Read every value below as a machine-learned estimate of what the stated method would give, not as a calculation or measurement. Some random noise has been added.

The short answer is that the surrogate HSE06 pair dissociation energy (energy needed to split the neutral pair into isolated neutral defects) for a complex of one Bi atom in place of a host P atom and the Sn-on-Ga substitution at nearest-neighbour separation in zinc-blende GaP is about 0.7 eV.
Method: surrogate HSE06; property: pair stabilization energy (energy saved by combining two neutral defects into a neutral complex); structure: a pair of adjacent defects in bulk 2H-WS2 comprising one Ga atom in place of a host W atom and one H atom in place of a host S atom; value: 1.84 eV.
For reference, the surrogate HSE06 binding energy (energy released when two neutral defects form a neutral pair) for a complex of Cl on the O sublattice and Ca occupying one N site at nearest-neighbour separation in orthorhombic Si2N2O is about 2.0 eV.
For a system consisting of a single Mn atom replacing Al and the Se-on-O substitution in adjacent positions in the θ-Al2O3 lattice, the surrogate HSE06 neutral-pair binding energy (positive when the pair is more stable than its separate neutral parts) is 0.5 eV.
For Cl at a site normally held by As in the first coordination shell of the C_As substitutional defect in zinc-blende AlAs, we find the surrogate HSE06 neutral binding energy (referenced to the two isolated neutral defects, positive if pairing is favoured) to be 1.95 eV.
We consider the nearest-neighbour configuration of Bi occupying one O site and a single Na interstitial in zircon, ZrSiO4, for which the surrogate HSE06 pair binding energy (energy of the isolated neutral defects minus that of the neutral pair) is about 3.0 eV.
The surrogate HSE06 functional places the defect-pair binding energy for the Si-on-Cd substitution with substitutional Cr on the Cd site as its nearest neighbour in CdTe (remark: all defects neutral) at 0.7 eV.
According to surrogate HSE06, the pair stabilization energy (energy saved by combining two neutral defects into a neutral complex) for an interstitial B atom as a nearest neighbour of one S atom in an interstitial position in SnO2 (P42/mnm) equals 1.3 eV.
The defect-defect binding energy for the 1NN complex of a single Si atom replacing As with a single Au interstitial in In0.5Ga0.5As, with In and Ga in alternate (001) planes (the real alloy is mostly random) (remark: all defects neutral), according to surrogate HSE06, is 0.92 eV.
